Machine-learning estimates, not calculations

cubic Pt(111) on top of hexagonal Ba4Ta2O9(0001) / ML-r2SCAN+rVV10 (remark: this method failed a lab check: work of separation) / work of separation: 0.65 J/m²
tetragonal Mo5Si3(100) on top of orthorhombic ZnO2H2(101) / ML-r2SCAN+rVV10 (remark: this method failed a lab check: work of separation) / work of separation: 1.57 J/m²
Cu(111)/Ti-terminated Ti2GaC(0001) / ML-r2SCAN+rVV10 (remark: this method has passed no lab check, and failed one on pairs that react) / work of separation: 4.17 J/m²
cubic Rb2PtCl6(110) on top of tetragonal InGaP2(100) [zincblende (110)] / ML-r2SCAN+rVV10 / work of separation: 0.34 J/m²
cubic HoTl(111) on top of cubic PrPt2(111) / ML-r2SCAN+rVV10 / work of separation: 3.46 J/m²
hexagonal YB2(11-20) on top of orthorhombic Y3Ge4(001) / ML-r2SCAN+rVV10 / work of separation: 2.2 J/m²
tetragonal ZrSiO4(110) on top of orthorhombic BeSiN2(100) / ML-r2SCAN+rVV10 / work of separation: 1.06 J/m²
orthorhombic BaAg2(011) on top of tetragonal Pr2O2Te(103) / ML-r2SCAN+rVV10 (remark: this method failed a lab check: work of separation) / work of separation: 0.75 J/m²
Fm-3m Cu(100) on P42/n Zr3Ge(100) / ML-r2SCAN+rVV10 / work of separation: 3.4 J/m²
orthorhombic Pd3Te2(010) on top of trigonal BaMg2As2(0001) / ML-r2SCAN+rVV10 (remark: this method failed a lab check: work of separation) / work of separation: 1.36 J/m²
tetragonal LaOF(001) on top of tetragonal La2Pd2O5(110) / ML-r2SCAN+rVV10 / work of separation: 1.48 J/m²
cubic ErMg(100) on top of cubic SrPd2(110) / ML-r2SCAN+rVV10 / work of separation: 3.04 J/m²